Surrogate-model predictions:

ML-r²SCAN+rVV10 gives Pm-3m PbTiO3(110) on Fd-3m LaNi2(111) (remark: this method failed a lab check) a separation work of 2.55 J/m^2.

ML-r²SCAN+rVV10 gives ordered MgGe2Te1.5S3.5 (No. 9) an average lattice thermal conductivity κ_L at 300 K without isotope scattering (Boltzmann transport equation, r2SCAN) of 1.16 W m-1 K-1.

ML-HSE06 + spin-orbit coupling gives the junction between ZnSe and ZnSSe (Se content 87.5%), strained to MgS0.9375Te0.0625 (110) (remark: this method failed a lab check) a valence band offset of the first layer with respect to the second layer of 0.04 eV.

ML-DFT-r2SCAN gives a-SiYAlOx (Si:Y:Al = 67:25:8) (remark: a learned potential made the glass) a ΔE_f of -3.15 eV/atom.

ML-DFT-r2SCAN gives AgSb3S8 (No. 14) a high-frequency dielectric constant ε_∞ of 9.0.

ML-r²SCAN+rVV10 with HSE06 band edges gives the Pd(111)/NaCl(110) interface an n-type SBH of 3.08 eV.

ML-r²SCAN+rVV10 gives the (101) surface of Rh2InGa (P4/mmm) a surface formation energy of 1.80 J/m^2.

ML-r²SCAN+rVV10 gives P6/mmm ThNi2(10-10) on P-43m Cu3TaS4(100) (remark: this method failed a lab check) a separation work of 2.09 J/m^2.